Predictions of a model fitted to DFT for real and hypothetical materials

Formula; Space group; Theory; Unscreened plasma frequency [eV]
GeTe2; P-3m1; ML-r2SCAN+rVV10; 6.35
Sr5Pd2Te; I4/mcm, tetragonal; ML-r²SCAN; 1.71
Li14Ca5VSnPt3; P4/mmm, tetragonal; ML-r²SCAN; 2.56
AcMgIn2; Pnma, orthorhombic; ML-r²SCAN; 2.60
Mn3In8Rh21; C2/m, monoclinic; ML-r²SCAN; 2.45
NiAu5; I4/mcm, tetragonal; ML-r²SCAN; 5.43
Zr4BN3; Pm-3m, cubic; ML-r²SCAN; 5.38
Sc3SiB5; P-3m1; ML-r²SCAN; 4.24
Mg4GePdSn2; P-6m2, hexagonal; ML-r²SCAN; 4.70
LaSc2Ga2Cu4Ni; P4/nmm; ML-r²SCAN; 3.73
Ca4Pd5P5; Cmcm, orthorhombic; ML-r²SCAN; 2.99
Mg3Cu2Ga9; Immm, orthorhombic; ML-r²SCAN; 5.82